Estimates, from a fitted model

# ML-estimated melting temperature [kelvins]; ML-estimated modulus of rigidity [GPa]
TaFeS4, 1400 31
HgS7Sc4, 1700 31
Li0.7Ag0.3GaO2, 1500 45
FePtGe, 1200 45
NaGaSe2, 1000 14
indium(III) chloride, 680 7.8
K2NaP, 920 9
Sb3S4, 820 15
Cs7Nd2ICl14, 960 6.6
Sn7Co3, 1100 58
Sm2Ni3F12, 1400 39
F2, 78 3.5
Si3N3.46Li0.25O0.22, 2000 110
ErCr, 1400 29
Y0.998Gd0.002 (Im-3m), 1800 25
Ca(BrO3)2, 730 17
NbSiAg (Pnma), 1800 80
MgAg2, 1100 23
Ti1.78Mn1.22, 1600 60
LiNb2IO8, 1200 37
Br2Zn17, 800 29
LuPt2, 2400 79
Si2Se, 1300 25
SrZr3Br14, 720 6.8